At the ML-DFT-r2SCAN level, VFe6Ge4Si2 (P6/mmm) shows a slope of ln(magnetic moment) vs. ln(volume) of 1.39. According to ML-r2SCAN+U, Ca1 Ce2 Fe1 O6 (Fm-3m) has a slope of ln(magnetic moment) vs. ln(volume) of 0.10. At the ML-r2SCAN+U level, Cu2 O11 P3 V1 (Pm) shows a slope of ln(magnetic moment) vs. ln(volume) of 0.04. According to ML-DFT-r2SCAN, La7 Ni2 S14 Y1 (P4/mmm) has a slope of ln(magnetic moment) vs. ln(volume) of 0.23. At the ML-r2SCAN+U level, Ni2 O4 Sr1 Zn1 (P2_1/c) shows a slope of ln(magnetic moment) vs. ln(volume) of 0.18. At the ML-r2SCAN+U level, Al2 Cr2 Mg1 O10 (P1) shows a slope of ln(magnetic moment) vs. ln(volume) of 0.12. According to ML-DFT-r2SCAN, Mn10ZnCo11 (I4/mmm) has a slope of ln(magnetic moment) vs. ln(volume) of 0.55. At the ML-DFT-r2SCAN level, Co1 In1 Ir1 Ni1 (F-43m) shows a slope of ln(magnetic moment) vs. ln(volume) of 0.53. According to ML-DFT-r2SCAN, As1 Cr1 Lu1 O3 Sr2 (P4/nmm) has a slope of ln(magnetic moment) vs. ln(volume) of 0.42. According to ML-DFT-r2SCAN, Ag1 Cu1 N2 Ni4 Pd3 (P2/m) has a slope of ln(magnetic moment) vs. ln(volume) of 2.67. At the ML-DFT-r2SCAN level, C1 Cu1 Y1 (P4_2/mmc) shows a slope of ln(magnetic moment) vs. ln(volume) of 0.83. At the ML-DFT-r2SCAN level, VPt2Zn (P4/mmm) shows a slope of ln(magnetic moment) vs. ln(volume) of 2.33. According to ML-DFT-r2SCAN, Co8 Ni3 Sn1 (P3m1) has a slope of ln(magnetic moment) vs. ln(volume) of 0.62. According to ML-DFT-r2SCAN, Fe2HfAl (P1) has a slope of ln(magnetic moment) vs. ln(volume) of 1.47. According to ML-r2SCAN+U, Ba2TiVO6 (P21/c) has a slope of ln(magnetic moment) vs. ln(volume) of 0.69. According to ML-DFT-r2SCAN, Ga6CoNiMo6Pt3 (P4/mmm) has a slope of ln(magnetic moment) vs. ln(volume) of 1.89.